Sc10Si3Sb3 in P-62m was studied in ML-PBEsol, where its shear modulus equals 59 GPa.
Within ML-r2SCAN, RbKCdO2 (rubidium potassium cadmium oxide) in No. 107 (at 300 K) is found to have an isotopically pure lattice thermal conductivity of 1.56 W/(m K).
Within ML-r2SCAN+rVV10, C32H22Cd2N6O14 in P-1 is found to have a bulk modulus of 20.7 GPa.
Within ML-r2SCAN, the (0 1 0) surface plane of LiBiO2 (lithium bismuth oxide) in No. 15 (from the bulk band edges) is found to have an ionization energy of 4.53 eV.